Rough figures, taken from calculations and perturbed at random

According to approximate hybrid DFT (HSE06), P_Si–O_i in β-Si3N4 has a (0/-) defect level above the top of the valence band of 1.85 eV.

According to approximate hybrid DFT (HSE06), Al_Sc–Mg_Sc in bixbyite Sc2O3 has a complex binding energy (isolated defects minus complex) for neutral defects of 0.16 eV.

At the approximate hybrid DFT (HSE06) level, N_Ge–Si_Ge in Ge shows a complex binding energy (isolated defects minus complex) for (N_Ge–Si_Ge)^{+} from N_Ge^{+} + Si_Ge^{0} of -0.51 eV.

At the approximate hybrid DFT (HSE06) level, Al_La–Al_La in hexagonal La2O3 shows a (+/0) defect level above the top of the valence band of 0.84 eV.

At the approximate hybrid DFT (HSE06) level, Sc_Hf–Sr_Hf in ordered Hf0.5Zr0.5O2 (space group Pc) (alloy in an ordered configuration) shows a (-/3-) defect level below the bottom of the conduction band of 4.14 eV.

According to approximate DFT (r2SCAN), Se migration by the vacancy mechanism in ZnTe (space group F-43m) (zinc-blende, on Te's site, paired with a vacancy of Te, charge 0) has a migration barrier in all three dimensions of 1.74 eV.

According to approximate hybrid DFT (HSE06), diffusion of interstitial Br in GeO2 (space group P3121) (α-quartz, q = +1) has a ΔE_m ([0 0 1] direction) of 0.68 eV.

At the approximate hybrid DFT (HSE06) level, Y_Zr–H_i in ZrSiO4 (space group I41/amd) shows a complex binding energy (isolated defects minus complex) for neutral defects of 5.69 eV.